Estimated by a model fitted to DFT

Compound & Method & Remark & Work of separation [J/m²] \\
\hline
cubic YIr₂(111)/hexagonal SrAgP(0001) interface & ML-r2SCAN+rVV10 & this method failed a lab check: work of separation & 2.7 \\